Rough figures, taken from calculations and perturbed at random

When an extra H atom between lattice sites immediately neighbouring a single C vacancy in 3C-SiC (F-43m) is calculated with approximate HSE06, the binding energy of the 0 complex is 2.89 eV. We ran approximate HSE06 hybrid DFT on an Au substitutional next to interstitial vanadium in c-silicon and found that its (+1/0) CTL above the VBM is 0.6 eV. We ran approximate HSE06 on the Si-on-Hf substitution and substitutional Sc on the Hf site side by side in monoclinic HfO2 and found that its -1/-2 thermodynamic level (from VBM) is 4.5 eV. When Li on the Ga sublattice and B substituting for Ga on neighbouring sites in hexagonal GaN is calculated with approximate HSE06, the neutral binding energy is 0.38 eV. When a complex of one Si atom in place of a host Al atom and Ge at a site normally held by Al at nearest-neighbour separation in α-Al2O3 is calculated with approximate HSE06, the binding energy evaluated at mid-gap is -0.74 eV. We ran approximate r2SCAN on vacancy-mediated F_N (V_N partner) in rock-salt ZrN and found that its diffusion barrier (in all three dimensions) is 2.66 eV. We ran approximate HSE06 on substitutional P on the Si site paired with the Si-on-Hf substitution at nearest-neighbour distance in HfSiO4 (I41/amd) and found that its charge-neutral pair binding energy is 2.1 eV. We ran approximate HSE06 on interstitial F next to interstitial F in cubic CaF2 and found that its stabilization energy of the pair in F_i(-1) + F_i(-1) → F_i–F_i(-2) is -0.02 eV. We ran approximate r2SCAN on As in interstitial configuration carrying total charge +5 in rutile TiO2 (remark: The test that the top is a first-order saddle didn't settle) and found that its migration barrier (along [0 0 1]) is 0.57 eV. We ran approximate HSE06 on the 1NN complex of the Be_B substitutional defect with the V_As defect in cubic BAs (F-43m) (remark: Be_B–v_As(-1) can rearrange into a lower defect; Be_B–v_As can rearrange into a lower defect) and found that its position of the 0/-1 level above the VBM is 1.24 eV. When the +2 state of Cu in interstitial configuration in In2O3 (bixbyite, unpaired electrons: 1) is calculated with approximate HSE06, the migration energy (in all three dimensions) is 0.57 eV. We ran approximate r2SCAN on mobile interstitial Si [0] in bulk 2H-MoS2 and found that its activation energy for migration (within the (0 0 1) plane) is 1.01 eV. We ran approximate r2SCAN on Ti_i carrying total charge +2 in GeO2 (P3121) (α-quartz) (remark: At the highest saddle the closed shell isn't the lowest electronic state) and found that its kinetic barrier to long-range diffusion (in all three dimensions) is 2.23 eV. We ran approximate HSE06 on W on the Hf sublattice in the first coordination shell of a vacant O site in Hf0.5Zr0.5O2 in hafnia's polar orthorhombic form, with Hf and Zr in alternate (001) planes (remark: some electrons of W_Hf–v_O(-4) may be the host's own; some electrons of W_Hf(-3) may be the host's own) and found that its binding energy (positive if they attract) (W_Hf(-3) + v_O(-1) → W_Hf–v_O(-4)) is 1.86 eV. We ran approximate HSE06 on a single Y atom replacing Sn directly beside F substituting for O in litharge-type SnO (remark: F_O–Y_Sn(0) has rearranged away from the named sites) and found that its neutral binding energy is 1.06 eV. When a Re atom occupying a W site next to a missing W atom in 2H-WS2 is calculated with approximate HSE06 (remark: Re_W–v_W(-3) may not be converged; the donor level of Re_W is probably too deep; v_W(-3) may not be converged), the pair binding energy (Re_W(0) + v_W(-3) → Re_W–v_W(-3)) is 1.39 eV. We ran approximate HSE06 on the C_O substitutional defect and Sn at a site normally held by Ga on neighbouring sites in beta-Ga2O3 (C2/m) and found that its energy lowering upon pairing, C_O(-2) + Sn_Ga(+1) → C_O–Sn_Ga(-1) is 1.26 eV. When a complex of one Zr atom in place of a host Sc atom and the Mg-on-Sc substitution at nearest-neighbour separation in cubic Sc2O3 is calculated with approximate HSE06, the binding energy (positive if they attract) (Mg_Sc(-1) + Zr_Sc(+1) → Mg_Sc–Zr_Sc(0)) is 0.2 eV. We ran approximate HSE06 on a single Ca atom replacing Al and S substituting for N on neighbouring sites in wurtzite AlN (remark: at or just beyond a band edge in HSE06) and found that its transition level above valence band (0/-1) is 5.87 eV. When a nearest-neighbor pair of Nb on the Ti site and a Na atom occupying a Sr site in tetragonal SrTiO3 is calculated with approximate HSE06 (remark: sensitive to the host's soft mode; the perfect host can distort, which the reference lacks), the reaction energy gain for Na_Sr(-1) + Nb_Ti(+1) → Na_Sr–Nb_Ti(0) is -0.59 eV. We ran approximate HSE06 on a N vacancy beside a B_Si substitution in orthorhombic Si2N2O (remark: B_Si–v_N can rearrange into a lower defect) and found that its charge transition level (0/-2) below the conduction band minimum is 1.66 eV. We ran approximate HSE06 on a nearest-neighbor pair of a Ge_La substitution and a Ge_La substitution in hexagonal La2O3 (P-3m1) (remark: the host may rearrange around Ge_La–Ge_La(+3)) and found that its energy lowering upon pairing, Ge_La(+1) + Ge_La(+1) + h⁺ → Ge_La–Ge_La(+3) is 0.05 eV. We ran approximate HSE06 on the Sc_Mg-V_Mg pair in rock-salt MgO and found that its binding energy for Sc_Mg(+1) + v_Mg(0) → Sc_Mg–v_Mg(+1) is 0.05 eV. When Li substituting for Zn next to Mg at a site normally held by Zn in InGaZnO4 (P2/m) (an ordered alloy) is calculated with approximate HSE06, the binding energy of the pair in charge state -1 is -0.04 eV. We ran approximate HSE06 on B substituting for Si paired with a missing O atom in α-quartz SiO2 (P3221) and found that its +1/0 charge-state transition energy above the VBM is 4.84 eV. When the 0 state of S_int in GaAs (F-43m) (zinc-blende) is calculated with approximate r2SCAN, the migration energy (in all three dimensions) is 1.03 eV. We ran approximate HSE06 on the nearest-neighbour configuration of S occupying one Ge site and Si on the Ge sublattice in diamond-cubic Ge and found that its fixed-charge binding energy (q = +2) is 0.16 eV. When Cu_W bound to a nearest-neighbour W vacancy in bcc W is calculated with approximate r2SCAN, the diffusion barrier (in all three dimensions) is 2.12 eV. When the interstitial Ar atom with charge 0 in zinc-blende ZnSe is calculated with approximate HSE06, the migration barrier (in all three dimensions) is 0.7 eV. We ran approximate HSE06 on Pd on interstitial sites, q = 0 in monoclinic ZrO2 and found that its activation energy for migration (within the (1 0 0) plane) is 1.96 eV.